Learned estimates of DFT results for real and hypothetical materials

ML-r2SCAN+rVV10 with HSE06 band edges run on I4/mcm TlInSe2(100) on F-43m GaAs(110) finished: barrier height for holes going from the film to the substrate = -0.61 eV